Rough figures, taken from calculations and perturbed at random

Task: estimate the approximate HSE06 result for the Au_{Si}-Li_{i} associate in Si.
Answer: (−1/−2) level's depth below the conduction band minimum 0.1 eV

Task: estimate the approximate HSE06 result for the Si_{N}-V_{N} associate in beta-Si3N4 in P63/m.
Answer: (+1/0) level's depth below the conduction band minimum 3.57 eV

Task: estimate the approximate HSE06 result for the C_{O}-F_{i} associate in alpha-quartz SiO2 in P3221 (remark: C_O–F_i(+3) can rearrange into a lower defect; C_O–F_i(+3) may not be converged; C_O–F_i can rearrange into a lower defect; the host may rearrange around C_O–F_i(+3)).
Answer: (+3/+1) level's depth below the conduction band minimum 6.18 eV